Properties predicted by machine learning for known or invented materials (not calculations)

[ML-hybrid DFT (HSE06)] WAcO₄Cl(101̄) slab (P2₁/c), from the bulk band edges: ionization energy = 8.52 eV
[ML-DFT-PBEsol] FeW₃(101) slab (I4/mcm): work function = 4.52 eV
[ML-DFT (r2SCAN)] Ga₂SiS₅ (P2₁): formation energy per atom = -0.77 eV atom⁻¹
[ML-r2SCAN+rVV10 with HSE06 band edges] Im-3m Na(110) on P-1 In4Sn3O12(001) (remark: this method failed a lab check): n-type SBH = -0.65 eV